# Predictions of a model fitted to DFT for real and hypothetical materials

Crystal	Symmetry	Case	Theory	Remark	Result
Pt3Sn(111)/1L Bi2Te3 contact	-	-	ML-r2SCAN+rVV10 with HSE06 band edges	this method failed a lab check	electron barrier -0.49 eV
Pb(111)–OsO2(110) (rutile type) interface	-	-	ML-r2SCAN+rVV10	this method failed a lab check	work of separation 1.54 J/m²
hexagonal Al3Co2Mg3	P-62m	(20-21) surface plane	ML-r2SCAN	-	surface energy 1.21 J/m²
monoclinic Rb4BeCu4Br4Cl8	C2/m	-	ML-r2SCAN	-	electron effective mass 4.6 electron masses
orthorhombic CaYNi2	Amm2	-	ML-r2SCAN	-	predicted band gap 0.00 eV
Ba0.5Pb0.5TiO3/PbSnO3 on LSAT(001)	-	-	an ML model of a dielectric-dependent hybrid with spin–orbit coupling	this method failed a lab check	electron barrier from the first layer into the second 0.30 eV
trigonal LiInMo3O8	P3m1	Mg on the Mo site (Mg_Mo)	ML-HSE06	further charges may be stable	transition level above valence band (0/-1) 1.51 eV
Ir	Fm-3m	dilute Ta solute	ML-r2SCAN	-	heat of solution from its element -2.35 eV
cubic Au(111) on a cubic SiC2N4(110) substrate	-	-	ML-r2SCAN+rVV10	this method failed a lab check	work of separation 0.43 J/m²
monoclinic Ba2IrGa2	C2/m	-	ML-r2SCAN	-	shear modulus 14.8 GPa
tetragonal Y2BiO2(101) on a cubic Gd2O3(110) substrate	-	-	ML-r2SCAN+rVV10	this method failed a lab check	work of separation 1.49 J/m²
amorphous SiO2 with an AgCa metal gate	-	-	ML-r2SCAN	a learned potential made the glass	unrelaxed work of separation 2.21 J/m²